Crystal & Symmetry & System & Functional & Remark & Result \\
\hline
In2Te3 & Cc & Mg on In's site & ML-HSE06 & further charges may be stable & trap level E$_{t}$ − E$_{v}$ (0/-1) 0.06 eV \\
BiP$_{5}$O$_{14}$ & P2$_{1}$/c, No. 14 & - & ML-r2SCAN & - & formation energy from the elements -2.15 eV/atom \\
YAsO4 & C2/m & (10-1) surface, from the bulk band edges & ML-r2SCAN & - & ionisation energy 7.78 eV \\
interface between PdSn$_{4}$ and c-BN(110) & - & - & ML-r²SCAN with HSE06 band edges & this method failed a lab check & electron injection barrier 2.25 eV \\
PdIr$_{4}$Ta & F$\bar{4}$3m, No. 216 & - & ML-r2SCAN & - & formation energy from the elements -0.31 eV/atom \\
NbIrSr$_{2}$O$_{6}$ & C2/m, No. 12 & (001) face & ML-r2SCAN & - & surface energy σ 1.60 J m⁻² \\
Pd(111) on TiO2(101) (anatase structure) & - & - & ML-r²SCAN+rVV10 with HSE06 band edges & - & electron injection barrier 0.46 eV \\
Mo$_{2}$N(001) (anti-anatase structure) covered by Cu(111) & - & - & ML-r²SCAN+rVV10 & this method failed a lab check & reversible work per unit area to separate the interface into two free surfaces 3.02 J m⁻² \\